compound	symmetry	method	plasma frequency ω<sub>p</sub> [eV]
La3TiSb5	P63/mcm	ML-r²SCAN	3.07